Neural-network predictions for real and hypothetical materials (not calculations)

non-crystalline Te₀.₈Se₀.₁₆As₀.₀₄ by ML-r2SCAN+rVV10 (remark: a learned potential made the glass) => volumetric mass density 5.5 g/cm³